Machine-learning estimates, not calculations

According to ML-estimated r2SCAN+rVV10, Pbcn AlTaO4(010) on Pnma PbCl2(100) has a work of separation (WoS) of 0.53 J m⁻².
At the ML-estimated r2SCAN+rVV10 level, Bi (0001) on Ti$_6$Ge$_5$ (011) shows a work of separation (WoS) of 1.45 J m⁻².
According to ML-estimated r2SCAN+rVV10, a Sr (111) coating on rutile-structured SiO$_2$ (110) (remark: this method failed a lab check: a work of adhesion's change between two substrates) has an interfacial cleavage energy of 1.22 J m⁻².
According to ML-estimated r2SCAN+rVV10, ThRh$_3$ (110) on TaN (10$\bar{1}$0) (P$\bar{6}$2m) has a work of separation (WoS) of 4.45 J m⁻².
According to ML-estimated r2SCAN+rVV10, LuMg (110) on InBi (001) has a work of separation (WoS) of 1.5 J m⁻².
At the ML-estimated r2SCAN+rVV10 level, P63/mcm Y5Ge3(10-10) on P63/mmc Hf(0001) shows a work of separation (WoS) of 3.1 J m⁻².
According to ML-estimated r2SCAN+rVV10, a Ga (010) coating on Li$_3$PO$_4$ (110) (remark: this method failed a lab check: a work of adhesion's change between two substrates) has an interfacial cleavage energy of 0.36 J m⁻².
At the ML-estimated r2SCAN+rVV10 level, ZrNi$_3$ (10$\bar{1}$0) on Cu$_3$Al (021) shows a work of separation (WoS) of 4.23 J m⁻².
According to ML-estimated r2SCAN+rVV10, HfB$_{12}$ (100) on Ti$_2$O$_3$ (01$\bar{1}$2) has a work of separation (WoS) of 2.79 J m⁻².
According to ML-estimated r2SCAN+rVV10, Ti$_2$AlC (0001) on GaS (0001) (remark: this method failed a lab check: work of separation) has a work of separation (WoS) of 1.83 J m⁻².
At the ML-estimated r2SCAN+rVV10 level, AlTi$_4$N$_3$ (0001) on V (111) shows a work of separation (WoS) of 4.11 J m⁻².
At the ML-estimated r2SCAN+rVV10 level, NbO (110) on Ru$_2$B$_3$ (10$\bar{1}$0) shows a work of separation (WoS) of 3.05 J m⁻².
At the ML-estimated r2SCAN+rVV10 level, BaPd (111) on CaHBr (001) (remark: this method failed a lab check: work of separation) shows a work of separation (WoS) of 0.3 J m⁻².
According to ML-estimated r2SCAN+rVV10, V$_3$Ge (110) on BaAgSb (10$\bar{1}$0) (remark: this method failed a lab check: work of separation) has a work of separation (WoS) of 1.76 J m⁻².
According to ML-estimated r2SCAN+rVV10, ZrN (100) on Ag$_2$GeO$_3$ (001) (remark: this method failed a lab check: work of separation) has a work of separation (WoS) of 2.13 J m⁻².
At the ML-estimated r2SCAN+rVV10 level, ZnGeN$_2$ (010) on NaMgF$_3$ (010) shows a work of separation (WoS) of 1.33 J m⁻².